Na2V4O11 [R-3c, #167] by ML-HSE → E_form -2.3 eV/atom
Ce6PaGa12 [I4/mmm, #139] by ML-r2SCAN+rVV10 → E_form -0.6 eV/atom